ML-r2SCAN predicts that orthorhombic LaNiTi2 intermetallic [Cmmm, orthorhombic] has a lead of parallel spins over the best other order of -4 meV per magnetic atom. ML-r2SCAN predicts that tetragonal YAg2GeSi [I4mm, tetragonal] has an interband ε2 (2 eV) of 15.7. ML-r2SCAN predicts that tetragonal HoSbO4 [I41/amd, tetragonal] (evaluated at temperature T = 300 K) has a median lifetime (heat carriers) of 10.7 ps. ML-PBE0 gives orthorhombic lithium strontium orthosilicate (Li2SrSiO4) [Ama2, orthorhombic] a net magnetic moment of 0.000 μB/atom.